rhombohedral CdSnF6 (space group R-3, #148) by ML-r2SCAN+U => F_vib(100 K) 45.3 meV atom⁻¹
orthorhombic Ag6Sn2Ru2Se8S (space group Pmn21, #31) by ML-r2SCAN+rVV10 => F_vib(100 K) 16.6 meV atom⁻¹
monoclinic CaCu16Ge3S16 (space group Pm, #6) by ML-r2SCAN meta-GGA => F_vib(100 K) 29.3 meV atom⁻¹
monoclinic CaFe2(PO4)2 (space group C2/c, #15) by ML-r2SCAN+U => F_vib(100 K) 82.9 meV atom⁻¹
trigonal Na2NiTeO6 (space group P-31c, #163) by ML-r2SCAN+U => F_vib(100 K) 70.3 meV atom⁻¹
MgSrMnS3 (space group Pnma) by ML-r2SCAN+rVV10 => F_vib(100 K) 33.7 meV atom⁻¹
hexagonal YLaO3 (space group P63cm, #185) by ML-r2SCAN meta-GGA => F_vib(100 K) 51.8 meV atom⁻¹
Pr3Ta2O6 (space group I4/mmm) by ML-r2SCAN meta-GGA => F_vib(100 K) 49.8 meV atom⁻¹